{"formula": "monoclinic PaAg3O4", "sg": "C2/m, #12", "case": "O self-interstitial (O(i))", "xc": "an ML model of the study of a defect (r²SCAN, against HSE06's band edges)", "remark": "further charges may be stable", "defect's formation energy in mid-gap, under the growth that favours it [eV]": 1.2}
{"formula": "tetragonal ordered In0.5Al0.5As", "sg": "P-4m2, #115", "case": "Ag substituting for Al (Ag(Al))", "xc": "an ML model of the study of a defect (r²SCAN+rVV10, against HSE06's band edges)", "remark": "further charges may be stable", "defect's formation energy in mid-gap, under the growth that favours it [eV]": 1.3}